| formula | functional | interface dipole [eV] |
|---|---|---|
| Cmm2 V2MoO8(010) on Fd-3m Si(100), fit 3 | ML-r²SCAN+rVV10 | 1.74 |
| P63/mmc AuSn(0001) on P4/ncc Sr3SiO5(100) | ML-r²SCAN+rVV10 | 2.42 |
| C2/m As2Te3(001) on P3221 SiO2(01-11) | ML-r²SCAN+rVV10 | -1.82 |
| P-3m1 Ba3MgNb2O9(01-11) on Pnma LaLuO3(100), fit 3 | ML-r²SCAN+rVV10 | 0.31 |
| P4/nmm SnO(001) on F-43m GaAs(100) | ML-r²SCAN+rVV10 | -0.87 |
| MgSiAs2(001) covered by BaB2Se6(001) | ML-r²SCAN+rVV10 | -0.19 |
| Cmcm BaCu4S3(011) on P42/ncm AuI(001) | ML-r²SCAN+rVV10 | 0.31 |
| rhombohedral LaAlO3(10-14) covered by TbZn(110) | ML-r²SCAN+rVV10 | 0.52 |
| MgO(100) covered by ZrH2(112) | ML-r²SCAN+rVV10 | 1.20 |
| SrBi2O4(100) covered by MoP(10-10), coincidence cell 2 | ML-r²SCAN+rVV10 | 1.57 |
| P212121 GeF2(101) on P63mc ZnO(10-10) | ML-r²SCAN+rVV10 | 0.18 |
| BaAgSb(10-10) covered by ZnRh2O4(110) | ML-r²SCAN+rVV10 | 1.27 |